Machine-learning estimates, not calculations

crystal & functional & remark & work of separation [J/m²] \\
\hline
Pbcn CaNb2O6(100) on Fm-3m KH(110) & ML-estimated r²SCAN+rVV10 & - & 1.16 \\
I4/mcm Zr2Si(211) on P41212 SiO2(100) & ML-estimated r²SCAN+rVV10 & this method failed a lab check: work of separation & 2.67 \\
Pm-3m HoHg(111) on top of Pnma Ru$_4$Si$_3$(010) & ML-estimated r²SCAN+rVV10 & - & 2.98 \\
I4/mcm Ir$_3$Si(001) on top of Pm-3m ScPd$_3$(110) & ML-estimated r²SCAN+rVV10 & - & 3.8 \\
Pm-3m NdCd(110) on top of R-3m CdCl$_2$(0001) & ML-estimated r²SCAN+rVV10 & this method failed a lab check: work of separation & 0.7 \\
C2/m MgV2O6(001) on Pnnm PtO2(010) & ML-estimated r²SCAN+rVV10 & - & 1.87 \\
R-3m LiPb(01-12) on top of P4$_2$/mnm V$_8$N(100) & ML-estimated r²SCAN+rVV10 & - & 2.45 \\
P-6m2 NbN(10-10) on top of Fm-3m RbBr(100) & ML-estimated r²SCAN+rVV10 & this method failed a lab check: work of separation & 0.35 \\
Pm-3m YPt$_3$(111) on top of R-3m NiCl$_2$(0001) & ML-estimated r²SCAN+rVV10 & this method failed a lab check: work of separation & 0.6 \\
P6$_3$/m Nb$_3$Se$_4$(10-10) on top of C2/m CuAl(11-2) & ML-estimated r²SCAN+rVV10 & - & 1.62 \\
P6$_3$/mmc TiSe(10-10) on top of P-31c Ti$_6$O(10-10) & ML-estimated r²SCAN+rVV10 & - & 2.69 \\
Fm-3m ZrN(100) on top of P6$_3$mc CdS(10-10) & ML-estimated r²SCAN+rVV10 & this method failed a lab check: work of separation & 1.13 \\